Estimates, from a fitted model

# ML-estimated high-frequency permittivity; ML-estimated mean atomic volume [Å^3]; ML-estimated thermal conductivity κ [W/(m K)]; ML-estimated Debye temperature [kelvins]; ML-estimated bulk modulus [GPa]
SnP₂O₆ (stannous metaphosphate) 3.0 13.93 2.64 343 36
SnCl4 (I4/mmm) 2.9 31.7 1.25 138 8
Hf0.88Y0.12O1.9 4.4 11.71 2.75 456 190
Fe₀.₆Cu₀.₄Cr₂Se₄ (Fd3̄m, No. 227) 13 19.93 1.99 274 74
TcH3 9 6.86 17.1 528 100
Pb1.83Mg0.09Nb1.91O6.39 5.8 14.06 1.23 306 90
RbGaHgSe3 5.5 29.5 0.53 153 24
BaH₄SO₅ 2.5 11.64 1.23 287 33
NiVTbTeO₈ 4.1 12.49 2.47 408 110
CoPt₀.₁Ti₀.₉O₃ 5.3 10.28 3.59 532 180
HfO₀.₅S₁.₅ 6.7 18.44 3.82 291 100
Sr3PN 7.3 25.3 2.09 325 56
GaNb₃Li₂O₁₀ 4.4 11.50 1.65 489 120
Cu₃Zr₄CaO₁₂ 5.1 11.24 2.85 570 190
CuMn₂Zr₂RbF₁₅ 2.2 14.38 1.37 309 41
Al₀.₆₄In₀.₁₃Ga₀.₂₀₇Ti₀.₀₂₃N (P6₃mc, No. 186) 4.6 11.29 10.6 706 180